Compound; Symmetry; Case; Functional; Remark; Ionisation energy [eV]
MgNb2N4(110) slab; C2/c, #15; -; ML-r2SCAN; -; 5.63
KBaSnPO6(110) slab; F-43m, #216; -; ML-r2SCAN; -; 6.05
NOCl2F(100) slab; P21/c, #14; -; ML-r²SCAN+rVV10; -; 7.75
NbSbO5(010) slab; C2/c, #15; -; ML-r²SCAN+rVV10; -; 7.62
Pb2VO4; P21/c; (001) surface; ML-r²SCAN+U+rVV10; -; 4.28
RbK3In2I6(10-1) slab; C2/m, #12; -; ML-r²SCAN+rVV10; -; 5.13
Sr2Si; Pnma; (100) surface; ML-r²SCAN+rVV10; -; 2.22
Ca9B2C4Cl8(010) slab; Cmcm, #63; -; ML-r2SCAN; -; 4.14
Ba2BiAgF8(112) slab; I4/mmm, #139; -; ML-r2SCAN; -; 5.99
RaBe2As2(21-30) slab; P-3m1, #164; -; ML-r²SCAN+rVV10; -; 3.31
Ag2RhNO2F6(001) slab; P-1, #2; -; ML-r2SCAN; -; 6.56
Cs2GeAs2; Ibam; (010) surface; ML-r²SCAN+rVV10; -; 2.39
Tl2N2F(111) slab; C2/m, #12; -; ML-r2SCAN; -; 4.45
Ca2MgCrO6(31-1) slab; C2/m, #12; -; ML-r2SCAN; -; 6.30
Cd2Ga2Bi2As2S5(010) slab; P-1, #2; -; ML-r²SCAN+rVV10; -; 5.37
KNaAgSbS4(001) slab; P-421m, #113; -; ML-r²SCAN+rVV10; -; 5.45
ZnZrO3(10-11) slab; R-3, #148; -; ML-r2SCAN; -; 7.03
Rb8Ca4Pb3Br28; C2/c; (021) surface; ML-r²SCAN+rVV10; -; 6.49
BrO2; Pnma; (114) surface; ML-r²SCAN+rVV10; -; 7.53
MgSnTeO6(0001) slab; P312, #149; -; ML-r2SCAN; -; 7.73
MgSc2O4(311) slab; Fd-3m, #227; -; ML-r²SCAN+U; -; 5.30
LaNdCrRuO6; P21; (100) surface; ML-r2SCAN; 4f levels left out; 4.03
Li2BrCl; P4/mmm; (105) surface; ML-r2SCAN; -; 7.06
Re3SbAs2O18; P-1; (011) surface; ML-r2SCAN; -; 8.97